Every entry in this file is a machine-learned estimate of what the listed functional would return, not a calculated or measured result. Some random noise has been added.

The pair binding energy (energy of the isolated neutral defects minus that of the neutral pair) obtained with ML-HSE06 for the first-neighbour pair formed by the Mn_i defect and a single Hf interstitial in polar orthorhombic HfO2 is about 0.3 eV.
ML-HSE06 | the Sc_i defect in the first coordination shell of Ca substituting for Si in Si (Fd-3m) (remark: all defects neutral) | defect-pair binding energy | 2.40 eV
Density functional theory with ML-HSE06 puts the neutral complex binding energy for a single Zr interstitial in the first coordination shell of one Sb atom in place of a host O atom in θ-Al2O3 at about 3.9 eV.
Within ML-HSE06, the pairing energy (isolated neutral defects minus neutral pair, positive if bound) for the nearest-neighbour configuration of the Na-on-La substitution and Se substituting for O in rhombohedral LaAlO3 comes to 1.41 eV.
Next is Si (Fd-3m) containing the Mo interstitial attached to a single Zn4V defect, where ML-HSE06 puts the incremental binding energy (separate cluster and interstitial minus the combined complex, all neutral) at about 2.22 eV.
If ML-HSE06 is used for the first-neighbour pair formed by the S_i defect and N occupying one O site in BeO (P63mc), the resulting binding energy (energy released when two neutral defects form a neutral pair) is 3.1 eV.
The value we adopt for the ML-r2SCAN+rVV10 film-substrate work of separation (including relaxation, with the impurity remaining on the surface where it is more stable) of a film of Rh(111) on BeAl2O4(100) (olivine structure) with O at a coverage of 0.33 ML at the interface (remark: this method failed a lab check: a work of adhesion's change between two substrates) is 1.27 J/m².
For a system consisting of the Pt(001)-on-LiTaO3(10-10) (lithium niobate structure) interface carrying Cl at an areal density of 2.8 nm^-2 (remark: not checked against measurements), the ML-r2SCAN work of separation (relaxed separated slabs minus the joined interface, per unit area, with the impurity on its preferred side) is 0.02 J/m2.
The predicted interfacial segregation energy for the Nb3Ge/Si(001) heterointerface hosting the vanadium interstitial (remark: an idealized interface), using ML-r2SCAN, is about -1.94 eV.
For a system consisting of the V(110)-on-Y2O3(110) (bixbyite structure) interface carrying 13.9 atoms/nm² of O (remark: this method failed a lab check: a work of adhesion's change between two substrates), the ML-r2SCAN+rVV10 relaxed interfacial work of separation is about 1.4 J/m2.
The value we adopt for the ML-HSE06 pairwise binding energy of a complex of a single Bi atom replacing W and the Pd_W substitutional defect at nearest-neighbour separation in monolayer WSe2 (remark: all defects neutral) is 1.2 eV.
